{"formula": "silicon carbide (110) [F4̄3m]/manganese phosphorus trisulfide (001) junction", "xc": "ML-r2SCAN+rVV10 with HSE06 band edges", "valence offset (film less substrate) [eV]": 0.42}
{"formula": "Mg3 Ru4 Ti1", "sg": "I4/mmm, #139", "case": "(116) surface", "xc": "ML-LDA", "work function [eV]": 4.37}